Machine-learning estimates, not calculations

Ca on Ga's site next to interstitial N in beta-Ga2O3 in C2/m was studied in surrogate hybrid DFT (HSE06), where its complex binding energy (energy released on pairing) for Ca_Ga^- + N_i^+ ⇌ (Ca_Ga–N_i)^0 equals 0.75 eV.
Fe_i diffusion in Si (silicon) (q=+2) was studied in estimated DFT (r2SCAN), where its migration barrier equals 0.77 eV.
Within surrogate hybrid DFT (HSE06), a carbon–fluorine defect pair (C_N–F_i) in GaN (gallium nitride) (remark: shallow levels aren't counted) is found to have a charge-state transition level (-/2-) referenced to the VBM of 1.88 eV.
Within ML-hybrid DFT (HSE06), Al on As's site next to Zr on Al's site in zinc-blende AlAs in F-43m is found to have a complex binding energy (energy released on pairing) for Al_As^+ + Zr_Al^+ ⇌ (Al_As–Zr_Al)^2+ of 0.18 eV.
Within ML-estimated hybrid DFT (HSE06), a niobium–phosphorus defect pair (Nb_Zr–P_Zr) in m-zirconia is found to have a complex binding energy (energy released on pairing) for E_F at midgap of 0.24 eV.
A zinc–oxygen defect pair (Zn_C–O_i) in 4H-silicon carbide was studied in ML-estimated hybrid DFT (HSE06) (remark: shallow levels aren't counted), where its charge-state transition level (-/2-) referenced to the VBM equals 2.39 eV.
Within ML-hybrid DFT (HSE06), Zr on Y's site next to interstitial Na in cubic Y2O3 in Ia-3 is found to have a complex binding energy (energy released on pairing) for neutral defects of 0.73 eV.
Within estimated hybrid DFT (HSE06), a germanium–vacancy defect pair (Ge_Hf–V_Zr) in ordered Hf0.5Zr0.5O2 in No. 7 (an ordered alloy) (remark: shallow levels aren't counted) is found to have a charge-state transition level (4-/6-) referenced to the VBM of 4.91 eV.
Within surrogate hybrid DFT (HSE06), a boron–gallium defect pair (B_Al–Ga_Al) in corundum (alumina) (remark: shallow levels aren't counted) is found to have a charge-state transition level (2+/+) referenced to the VBM of 0.29 eV.
A calcium–nitrogen defect pair (Ca_In–N_O) in bixbyite indium oxide in No. 206 was studied in ML-hybrid DFT (HSE06), where its complex binding energy (energy released on pairing) for Ca_In^- + N_O^3+ ⇌ (Ca_In–N_O)^2+ equals 1.87 eV.
Within ML-hybrid DFT (HSE06), a strontium–nitrogen defect pair (Sr_Si–N_i) in α-quartz silica in No. 154 (remark: shallow levels aren't counted) is found to have a charge-state transition level (+/0) referenced to the VBM of 1.84 eV.
Within surrogate hybrid DFT (HSE06), Ta_i diffusion in ordered crystalline IGZO (q=+4) is found to have a migration barrier of 1.41 eV.
Ni migration by the interstitial mechanism in ZnO in P63mc (wurtzite, charge +1) was studied in surrogate DFT (r2SCAN), where its migration barrier equals 0.47 eV.
Within estimated DFT (r2SCAN), carbon-vacancy-assisted migration of carbon-site hafnium in diamond-cubic carbon (q=-2) is found to have a migration barrier of 8.54 eV.
Within ML-predicted hybrid DFT (HSE06), interstitial Co next to interstitial Na in HfO2 in Pca21 is found to have a complex binding energy (energy released on pairing) for Co_i^3- + Na_i^- ⇌ (Co_i–Na_i)^4- of 0.31 eV.
B_i diffusion in β-silicon nitride (q=+3) was studied in ML-estimated DFT (r2SCAN), where its migration barrier equals 0.71 eV.